Compound, Functional, Remark, Conduction band offset Ec(insulator) − Ec(semiconductor) [eV]
Ge channel with an amorphous Lu0.8Ta0.2O1.7 dielectric, ML-r2SCAN with hybrid band edges, a learned potential made the glass; this method failed a lab check, 2.74